# Approximate values from a learned model for possibly hypothetical materials

- monoclinic NaRb2PaS4 [P2/m]: ML-r2SCAN+rVV10 shifted to the HSE06 gap predicted absorption onset energy minus bandgap 0.326 eV